Surrogate-model predictions

niobium phosphide (101) on Ti3AlC(110) was studied in ML-r²SCAN+rVV10, where its work of separation equals 4.6 J/m².
Within ML-r²SCAN+rVV10, germanium(100) on SnF3(100) is found to have a work of separation of 0.5 J/m².
Within ML-r²SCAN+rVV10, F-43m TiCoSb(110) on Fm-3m RbH(110) is found to have a work of separation of 1.4 J/m².
Within ML-r²SCAN+rVV10, Pnma SrRuO3(100) on P63/mmc Nb2GaC(0001) is found to have a work of separation of 3.7 J/m².
Within ML-r²SCAN+rVV10, tantalum oxynitride (100) on calcium fluoride (110) is found to have a work of separation of 1 J/m².
titanium disulfide (0001) on potassium bismuthide (0001) was studied in ML-r²SCAN+rVV10, where its work of separation equals 0.9 J/m².
bismuth(01-12) on tellurium dioxide (101) was studied in ML-r²SCAN+rVV10 (remark: this method failed a lab check: work of separation), where its work of separation equals 0.4 J/m².
Ta3AlC2(0001) on indium fluoride (0001) was studied in ML-r²SCAN+rVV10 (remark: this method failed a lab check: work of separation), where its work of separation equals 2.6 J/m².